# Estimates from a network trained on simulations for materials that may not exist

When the Nb3Ir/SiGe(001) interface is calculated with ML-r2SCAN meta-GGA, the γ_int is 0.60 J/m2.
We ran ML-r2SCAN meta-GGA on the LaPd3/BAs(110) interface and found that its γ_int is 0.54 J/m2.
We ran ML-r2SCAN meta-GGA on TiRu on CdS(10-10) and found that its γ_int is 0.51 J/m2.
When Nb3Ga on O-terminated diamond(111) is calculated with ML-r2SCAN meta-GGA, the γ_int is -4.80 J/m2.
We ran ML-r2SCAN meta-GGA on VPt2 on CdS(0001) and found that its γ_int is 1.15 J/m2.
When the TiZn3/diamond(001) interface is calculated with ML-r2SCAN meta-GGA, the γ_int is 3.36 J/m2.
When HfSi2 on O-terminated diamond(001) is calculated with ML-r2SCAN meta-GGA, the γ_int is -4.25 J/m2.
We ran ML-r2SCAN meta-GGA on the RhIn/SiGe(001) interface and found that its γ_int is 0.25 J/m2.